crystal	theory	remark	result
amorphous Y48Si28Mg19Ti5 oxide	ML-HSE06	a learned potential made the glass	estimated E_gap (incl. tail states) 4.93 eV
a-SiO2–Ta2O5–La2O3–TiO2 (53.3 mol% SiO2, 18 mol% Ta2O5, 15.3 mol% La2O3, 13.3 mol% TiO2)	ML-r2SCAN	a learned potential made the glass	estimated E_gap (incl. tail states) 3.57 eV
a-Mg0.88Al0.12O0.87N0.13	ML-HSE06	a learned potential made the glass	estimated E_gap (incl. tail states) 3.38 eV
a-Ge52Se34S14 (at.%)	ML-r2SCAN+D3	a learned potential made the glass	estimated band gap excluding tail states 1.46 eV
a-Al0.51La0.36Ti0.13O0.93N0.42	ML-HSE06	a learned potential made the glass	estimated E_gap (incl. tail states) 3.64 eV
a-La2O3–SiO2–SrO (37.9 mol% La2O3, 53.8 mol% SiO2, 8.3 mol% SrO)	ML-HSE06	a learned potential made the glass	estimated E_gap (incl. tail states) 5.50 eV
a-Ga19Ge41Se40 (at.%)	ML-HSE06	a learned potential made the glass	estimated band gap excluding tail states 1.81 eV
a-Ga30Ge7Te21S42 (at.%)	ML-HSE06	a learned potential made the glass	estimated band gap excluding tail states 2.06 eV
a-Si0.46Ti0.36La0.18O0.96N0.64	ML-HSE06	a learned potential made the glass	estimated E_gap (incl. tail states) 3.21 eV
amorphous Si54Sr32Y14 oxide	ML-r2SCAN	a learned potential made the glass	estimated E_gap (incl. tail states) 4.45 eV
amorphous La70Si21Ta9 oxide	ML-r2SCAN	a learned potential made the glass	estimated E_gap (incl. tail states) 4.17 eV
a-Ge8As31Se61 (at.%)	ML-r2SCAN+D3	a learned potential made the glass	estimated band gap excluding tail states 1.76 eV
amorphous Ga40Se50S10	ML-HSE06	a learned potential made the glass	estimated band gap excluding tail states 2.64 eV
a-SiO2–Ta2O5 (90.7 mol% SiO2, 9.3 mol% Ta2O5)	ML-r2SCAN	a learned potential made the glass	estimated E_gap (incl. tail states) 4.41 eV
a-As8Sb39Te53 (at.%)	ML-HSE06	a learned potential made the glass	estimated band gap excluding tail states 1.20 eV
a-Ge14Si6As23Se57 (at.%)	ML-r2SCAN+D3	a learned potential made the glass	estimated band gap excluding tail states 1.75 eV
a-Ge8Sb11Se71S10 (at.%)	ML-HSE06	a learned potential made the glass	estimated band gap excluding tail states 1.99 eV
a-Ge17Sb28Te29Se26 (at.%)	ML-r2SCAN+D3	a learned potential made the glass	estimated band gap excluding tail states 1.15 eV
a-SiO2–Al2O3–La2O3 (72.6 mol% SiO2, 22.3 mol% Al2O3, 5.1 mol% La2O3)	ML-HSE06	a learned potential made the glass	estimated E_gap (incl. tail states) 5.65 eV
a-Sr28.1Si12.2Y6.6O35.1N18.1	ML-HSE06	a learned potential made the glass	estimated E_gap (incl. tail states) 2.90 eV
amorphous Sr52Si44Ta4 oxynitride with 34% N	ML-HSE06	a learned potential made the glass	estimated E_gap (incl. tail states) 3.62 eV
amorphous Si61Ta27Sc12 oxide	ML-r2SCAN	a learned potential made the glass	estimated E_gap (incl. tail states) 4.00 eV
a-Ge24Sb20Te56 (at.%)	ML-r2SCAN+D3	a learned potential made the glass	estimated band gap excluding tail states 0.95 eV
amorphous La75Si17Al8 oxide	ML-r2SCAN	a learned potential made the glass	estimated E_gap (incl. tail states) 4.10 eV